| formula | symmetry | case | method | remark | result |
|---|---|---|---|---|---|
| cubic FeRuZn2 | Fm-3m, No. 225 | - | ML-DFT (r2SCAN) | - | optical reflectivity R at 650 nm 59.6 % |
| tetragonal RbTe4Y | P4/nbm, No. 125 | substitutional Se impurity at the Te site | ML-hybrid DFT (HSE06) | further charges may be stable | trap depth E_c − E_t (+/0) 1.13 eV |
| monoclinic MgNa6O16Se4 | P21/c, No. 14 | - | ML-DFT (r2SCAN) | - | vibrational Helmholtz free energy at 1000 K -247 meV/atom |
| hexagonal ordered Al0.8Ga1.2Se3 | P61, No. 169 | - | ML-DFT (r2SCAN) | - | energy-harvesting figure of merit FOM_max 0.13 GPa |